Rough figures, taken from calculations and perturbed at random

We ran approximate HSE06 on the 1NN complex of Ba occupying one Hf site with the Ba-on-Hf substitution in monoclinic HfO2 (remark: Ba_Hf–Ba_Hf(-2) has rearranged away from the named sites; the host may rearrange around Ba_Hf(0)) and found that its binding energy (positive if they attract) (Ba_Hf(-2) + Ba_Hf(0) → Ba_Hf–Ba_Hf(-2)) is 1.21 eV.
When a nearest-neighbor pair of a Si atom occupying a Ge site and substitutional N on the O sublattice in argutite (GeO2) is calculated with approximate HSE06 (remark: N_O–Si_Ge(+5) may not be converged; N_O(+5) can rearrange into a lower defect; N_O(+5) may not be converged; the host may rearrange around N_O(+5)), the binding energy evaluated at the valence band's top is 1.71 eV.
When Hf occupying one Al site adjacent to the F-on-O substitution in alpha-Al2O3 [R-3c] is calculated with approximate HSE06, the energy gain upon F_O(-1) + Hf_Al(-1) → F_O–Hf_Al(-2) is 2.23 eV.
When C on O's site next to S on O's site in α-quartz SiO2 [P3221] is calculated with approximate HSE06, the binding energy (positive if they attract) (C_O(0) + S_O(0) → C_O–S_O(0)) is 0.81 eV.